Task: estimate the ML-r2SCAN+rVV10 with HSE06 band edges result for GaS monolayer in contact with Al (111) (remark: this method failed a lab check).
Answer: electron injection barrier 0.62 eV